# Neural-network predictions for materials that may not exist

Q: What does ML-r2SCAN+SOC give for Sc2SiO5 in C2/c?
A: The valence spin splitting coefficient α is 0.0000 eV Å.

Task: estimate the ML-r2SCAN result for AlAu2Sr in P63/mmc, No. 194.
Answer: interband ε2 (0.5 eV) 42.1

Task: estimate the ML-HSE06+SOC result for the interface of Cd0.5625Zn0.4375Se with In0.1875Ga0.8125As0.875P0.125 grown on Zn0.4375Cd0.5625Se(001).
Answer: estimated second layer's gap 0.68 eV

Q: What does ML-r2SCAN+rVV10 with HSE06 band edges give for cubic LaAlO3(100) covered by Na2HgO2(110)?
A: The conduction offset (film less substrate) is -2.48 eV.

Task: estimate the ML-r2SCAN+U result for CuGeMoO6 in C2/c.
Answer: Curie Weiss temperature -18 K

Task: estimate the ML-r2SCAN+U result for CrInNiO4(011) in Imma, No. 74.
Answer: filled surface states above valence top 0.368 eV

Q: What does ML-r2SCAN give for AsC2SZr4 in P-6m2, No. 187?
A: The interband ε2 (0.5 eV) is 25.8.

Task: estimate the ML-r2SCAN+rVV10 shifted to the HSE06 gap result for Rb3CeP2S8 in P21.
Answer: efficiency of an ideal solar cell 0.5 μm thick by direct absorption 0.8 %